Surrogate-model predictions

ML-r²SCAN+rVV10 predicts that LiH(100) [Fm-3m] on top of CuScO2(11-20) [P6_3/mmc] has a work of separation of 0.86 J/m².